Surrogate-model predictions

[ML-predicted r2SCAN+rVV10] Au(001) deposited on Si-terminated X1 oxyorthosilicate-type La2SiO5(010) (remark: this method failed a lab check: a work of adhesion's change between two substrates): work of separation = 0.7 J/m²
[ML-predicted r2SCAN+rVV10] Cmcm ScGe(010) on Pbam Ti9Se2(010): work of separation = 1.9 J/m²
[ML-predicted r2SCAN+rVV10] FePt(001)/BaAg2(011) interface: work of separation = 2.1 J/m²
[ML-predicted r2SCAN+rVV10] Ti2InN(0001)/Ta2Ni(211) interface: work of separation = 5.1 J/m²
[ML-predicted r2SCAN+rVV10] Ir(111)/cubic GeTe(111) interface (remark: this method failed a lab check: work of separation): work of separation = 2.1 J/m²
[ML-predicted r2SCAN+rVV10] ThNi2(10-11)/KZnF3(100) interface (remark: this method failed a lab check: work of separation): work of separation = 2.1 J/m²
[ML-predicted r2SCAN+rVV10] TiS2(0001)/IrF3(0001) interface: work of separation = 1.1 J/m²
[ML-predicted r2SCAN+rVV10] Fm-3m Co2FeAl(100) on P-6m2 WC(10-10): work of separation = 5.9 J/m²
[ML-predicted r2SCAN+rVV10] TiRu(100)/SrTiO3(100) interface (remark: this method failed a lab check: work of separation): work of separation = 2.8 J/m²
[ML-predicted r2SCAN+rVV10] ScPd3(111)/VTc(111) interface: work of separation = 3.6 J/m²
[ML-predicted r2SCAN+rVV10] PrH2(110)/RbSmO2(10-14) interface (remark: this method failed a lab check: work of separation): work of separation = 1 J/m²
[ML-predicted r2SCAN+rVV10] Pnma Sr3SiO(100) on R-3c GaF3(10-14): work of separation = 1.7 J/m²